Estimates for ideal, clean interfaces

Formula; Method; Remark; W_sep [J m-2]
Fe2P-structured Pd2Si(11−21)–Tl(0001) interface; surrogate r2SCAN+rVV10; this method has passed no lab check, and failed one on pairs that react; 1.51
SiO2(100) (rutile type)–Mg(0001) interface; surrogate r2SCAN+rVV10; this method failed a lab check: a work of adhesion's change between two substrates; 0.47